ML estimates for materials that may not exist (not simulated directly)

Y2Zn15Ga2 (R-3m) was studied in ML-DFT (r2SCAN), where its free-carrier plasma frequency equals 4.4 eV.

Within ML-r2SCANh, monoclinic MnSrGeO5 (C2/c) is found to have an optical dielectric constant of 4.7.

Within ML-r2SCAN with HSE06 band edges, Nb on Hf's site in Hf2ON2 (I4/mmm) (remark: further charges may be stable) is found to have an E(0/1−) - E_VBM of 3.0 eV.

Ac2Ti2O7 (Fd-3m) was studied in ML-r2SCAN+U, where its hole effective mass mh* equals 2.0 m₀.

Co0.81B0.12Si0.07 glass was studied in ML-DFT (r2SCAN) (remark: a learned potential made the glass; the modulus is about 15% above a fully relaxed glass's), where its Young's modulus equals 168 GPa.

Within ML-r2SCAN with HSE06 band edges, the point defect V(O) in orthorhombic MoBaON2 (C2221) (in the growth that favours it most) (remark: further charges may be stable) is found to have a formation energy (EF = Eg/2) of -0.3 eV.

Within ML-HSE06 + SOC, a HgCdS (Hg fraction 0.5)/ZnSTe (Te fraction 0.75) heterostructure (substrate: InP(001)) (remark: this method failed a lab check) is found to have a conduction band offset (ZnS0.25Te0.75 relative to Hg0.5Cd0.5S) of 1.5 eV.

P4/mmm FePd(100) on P-3m1 HfSe2(0001) was studied in ML-r2SCAN+rVV10 with HSE06 band edges (remark: this method failed a lab check), where its Schottky barrier Φn equals 0.2 eV.

Within ML-PBEsol+U, Yb2O2S (P-3m1) (remark: without LO-TO splitting) is found to have a maximum zone-center phonon frequency (no LO-TO splitting) of 466 cm⁻¹.

Within ML-r2SCAN+rVV10 with HSE06 band edges, tetragonal Ba2SnO4 (001) covered by tetragonal Ba2ZrO4 (001) is found to have a valence band offset (Ba2ZrO4 relative to Ba2SnO4) of 0.1 eV.

Within ML-HSE06 + SOC, In0.5625Al0.4375As/In0.8125Ga0.1875As on InP(001) (remark: this method failed a lab check) is found to have a valence band offset (In0.5625Al0.4375As relative to In0.8125Ga0.1875As) of -0.3 eV.

Within ML-DFT (r2SCAN), In and Ru on each other's sites in hexagonal Ti-Ru-In compound Ti2RuIn3 (P63/mmc) (charge: 0) is found to have a total energy change on exchanging the positions of two nearby atoms of 1.2 eV.

monoclinic Ga2AuAgS2Se2 (C2) was studied in ML-r2SCAN+rVV10, where its estimated band gap equals 1.0 eV.

Within an ML model of a dielectric-dependent hybrid + SOC, a K0.5Ag0.5NbO3/SrTi0.75Ge0.25O3 heterostructure (substrate: SrTiO3(001)) (remark: this method failed a lab check) is found to have a valence band offset (K0.5Ag0.5NbO3 relative to SrTi0.75Ge0.25O3) of 0.3 eV.

cubic Zr-Ga-Sn compound Zr6GaSn (Pm-3) was studied in ML-DFT (r2SCAN), where its E_f equals -0.4 eV per atom.

Within ML-r2SCAN with HSE06 band edges, α-FeSi2 on β-Ga2O3(100) (remark: this method failed a lab check) is found to have a Schottky barrier Φn of 0.3 eV.

Within ML-DFT (r2SCAN), trigonal silver tin phosphide AgSn2P3 (P-3m1) is found to have a G-modulus of 37 GPa.

trigonal iron nickel telluride FeNiTe2 (P-3m1) was studied in ML-DFT (r2SCAN), where its bulk resistivity at room temperature equals 36 μΩ cm.

Within ML-DFT (r2SCAN), Fe0.69Y0.23Nb0.08 glass (remark: a learned potential made the glass) is found to have a formation energy relative to the pure elements of 0.2 eV per atom.

cubic TiCoSb (110) covered by rhombohedral ScBO3 (10-11) was studied in ML-r2SCAN+rVV10 with HSE06 band edges, where its valence band offset (ScBO3 relative to TiCoSb) equals -3.9 eV.

monoclinic Cr4Si3Ge3O24 (P21/c) was studied in ML-r2SCAN+rVV10, where its estimated band gap equals 1.6 eV.

Within ML-DFT (r2SCAN), the neutral point defect V(Y) in hexagonal yttrium gallium telluride Y4GaTe3 (P63/mmc) (Y-rich) is found to have a ΔEf of 1.9 eV.

Within ML-r2SCAN with HSE06 band edges, F-terminated diamond (110) covered by ZrC (remark: this method failed a lab check) is found to have a Schottky barrier Φn of 1.5 eV.

Within ML-DFT (r2SCAN), Na3Fe5Si12Pt14 (Pmc21) is found to have a free-carrier plasma frequency of 2.1 eV.